According to ML-r2SCAN+rVV10 shifted to the HSE06 gap, Bi2Sn3O6 in R-3m has a direct optical absorption coefficient α at λ = 589 nm of 3 per μm.